Estimates only: a machine-learned model predicted what each named method would give, and no value below is a calculation or measurement. Some random noise has been added.

ML-predicted r2SCAN meta-GGA predicts the segregation energy (negative when the best interface site is more stable than a site inside the semiconductor) for Hf at an interstitial site sitting between the amorphous Nb0.9Ti0.1O2.45 film and the SiGe(100) surface (remark: an idealized interface; a learned potential made the glass) to be -5.7 eV.
Density functional theory with ML-predicted HSE06 hybrid DFT puts the interstitial trapping energy (energy before capture minus energy after, neutral charge states throughout) for the complex formed when the N interstitial joins a complex of one vacancy and three Zn on adjoining lattice sites in diamond-cubic Ge (Fd3̄m, cubic) at 3.9 eV.
If you need the binding energy (positive if they attract) (between neutral defects) for gold at the silicon position next to palladium in an interstitial position (Au_{Si}–Pdᵢ) in zinc blende SiGe (#216, ordered alloy), ML-predicted HSE06 hybrid DFT gives 1.3 eV.
Turning to a single Bi atom replacing Si at the buried interface of Pt3Sn-covered Si(100) (remark: an idealized interface), the ML-predicted r2SCAN meta-GGA interface segregation energy (lowest-energy interface site minus semiconductor bulk site) amounts to -1.6 eV.
The ML-predicted HSE06 hybrid DFT number for the binding energy of the complex for neutral pair from neutral constituents (positive = bound) of a defect pair of indium replacing hafnium and iron replacing hafnium in monoclinic HfO2 (No. 14) is about 0.53 eV.
For Mo at an interstitial site bound to a vacancy with four In on neighbouring lattice sites in Ge (remark: all defects neutral), the incremental interstitial binding energy expected from ML-predicted HSE06 hybrid DFT is about 1.88 eV.
For the Al(001)/Al2O3(0001) (corundum structure) interface with a sheet density of 7.2e14 P atoms per cm² (remark: not checked against measurements), we find the ML-predicted r2SCAN meta-GGA relaxed work of separation (impurity left on the energetically preferred surface) to be about 0.94 J/m2.
Evaluating the relaxed interfacial work of separation for Co(0001) on Sn-terminated SrSnO3(010) (orthorhombic perovskite structure) with 10.2 H atoms per square nanometre where the two meet (remark: this method failed a lab check: a work of adhesion's change between two substrates) with ML-predicted r2SCAN+rVV10 gives about 1.2 J/m2.
The ML-predicted r2SCAN meta-GGA value of the interfacial segregation energy (energy at the preferred interface site, taking the semiconductor interior as zero) for the Pt2Si (ThH2 type)/Si(111) heterointerface hosting the As_Si substitutional defect (remark: an idealized interface) is -0.8 eV.
Q: What is the ML-predicted HSE06 hybrid DFT pairing energy (isolated neutral defects minus neutral pair, positive if bound) for the 1NN complex of the Hf-on-Mo substitution with one Ni atom in place of a host Mo atom in MoS2 monolayer? A: 1.04 eV.
ML-predicted HSE06 hybrid DFT binding energy (positive = bound) for neutral defects for the Va(Ge)–Wᵢ pair in zinc blende SiGe (modeled as an ordered alloy): 2.4 eV.
At the ML-predicted HSE06 hybrid DFT level, the interstitial trapping energy for a vacancy decorated with three Te on adjacent substitutional sites in diamond-cubic germanium (No. 227) with an interstitial Zn atom attached (remark: all defects neutral) is about 2.08 eV.
[ML-predicted HSE06 hybrid DFT] The pair binding energy (neutral defects, energy cost of separating the pair) for Sc on In's site next to interstitial S in bixbyite In2O3 (Ia-3) is about 0.6 eV.
